Machine-learning estimates, not calculations

{"formula": "monoclinic HfO2", "case": "S_O-Na_i complex", "xc": "ML-HSE06", "binding energy (positive if they attract) (S_O(0) + Na_i(-1) → S_O–Na_i(-1)) [eV]": 0.52}
{"formula": "silicon", "case": "Bi on Si's site next to interstitial Co", "xc": "ML-predicted HSE06", "equilibrium binding energy at mid-gap [eV]": -0.42}